Predictions of a model fitted to DFT for real and hypothetical materials:

| formula | space group | functional | Poisson ratio |
|---|---|---|---|
| SrAg2P2 | #139 | ML-r2SCAN+rVV10 | 0.33 |
| TiPd2Pt | Ama2 | ML-r2SCAN meta-GGA | 0.32 |
| Gd3Mg2SiGeBi3 | #8 | ML-r2SCAN meta-GGA | 0.24 |
| Cr6CoGe | #200 | ML-r2SCAN meta-GGA | 0.13 |